1. Td-MoTe2/1L-α-In2Se3 (octahedral In down) junction: ML-r2SCAN+rVV10 unrelaxed W_sep 0.27 J/m²
2. Pd(111)/1L-MoSe2 junction: ML-r2SCAN+rVV10 unrelaxed W_sep 1.32 J/m²
3. Bi(0001)/1L-GeSe junction: ML-r2SCAN+rVV10 unrelaxed W_sep 0.40 J/m²
4. monolayer GaSe on W(111): ML-r2SCAN+rVV10 unrelaxed W_sep 3.66 J/m²
5. Ir(100)/1L-GeS junction: ML-r2SCAN+rVV10 unrelaxed W_sep 3.47 J/m²
6. monolayer α-In2Se3 (tetrahedral In down) on Zr(0001): ML-r2SCAN+rVV10 unrelaxed W_sep 5.83 J/m²
7. monolayer ZrS2 on Cr(100): ML-r2SCAN+rVV10 unrelaxed W_sep 3.77 J/m²
8. As(01-12)/1L-GaTe junction: ML-r2SCAN+rVV10 unrelaxed W_sep 0.28 J/m²